Learned estimates of DFT results for materials that may not exist (not simulated directly).

| Formula | Symmetry | System | Functional | Remark | Result |
|---|---|---|---|---|---|
| cubic LaNi2(100) on a SiO2(101) [P41212] substrate | - | - | ML-r2SCAN+rVV10 with HSE06 band edges | this method failed a lab check | n-type Schottky barrier 2.12 eV |
| Na6V2O2(O2)3(21-30) | P-6m2, #187 | - | ML-r2SCAN+rVV10 | - | ionization energy 4.60 eV |
| WCo6Sn5 | Pma2, #28 | - | ML-r²SCAN | - | ω_p 2.29 eV |
| Ti3S3N2 | Cm, #8 | - | ML-HSE06 | - | high-frequency dielectric constant 10.8 |
| DyInO3 | R-3 | - | ML-r2SCAN and HSE06 | - | high-frequency dielectric constant 3.87 |
| Ni2FeRh | P4/n, #85 | - | ML-r²SCAN | - | ω_p 5.28 eV |
| Mo2RhIr(111) | Pmm2, #25 | - | ML-r²SCAN | - | surface energy σ 2.94 J/m² |
| Co2Al3 | P-3m1 | (10-10) surface | ML-RPBE | - | RPBE-calculated adsorption energy E_ads for CO -1.75 eV |
| Rh5CuIn6 | P2/m, #10 | - | ML-r²SCAN | - | incompressibility 158 GPa |
| Cr2TaSiN | I4/mcm, #140 | - | ML-r²SCAN | - | incompressibility 200 GPa |
| amorphous B78Lu12Si10 oxide | - | - | ML-r2SCAN with HSE06's shift | a learned potential made the glass; this method failed a lab check | estimated Tauc band gap 7.16 eV |
| NaIrS2 | P-3m1 | Na on S's site | ML-HSE06 | further charges may be stable | (+/0) thermodynamic transition level above the valence band edge 0.67 eV |
| KLaCu2Sb2S6 | Pmn21 | S vacancy, in the growth that favours it most | ML-r2SCAN with HSE06 band edges | further charges may be stable | defect formation energy at mid-gap 1.33 eV |
| Sm3(BO3)Se3 | P-1 | - | ML-r²SCAN | - | hole effective mass 0.78 mₑ |
| Bi2Te2Se(01-15) | R-3m, #166 | from the bulk band edges | ML-HSE06 | - | ionization energy 5.09 eV |
| Be2Ge(111) | Fm-3m, #225 | - | ML-r²SCAN | - | vacuum work function 3.97 eV |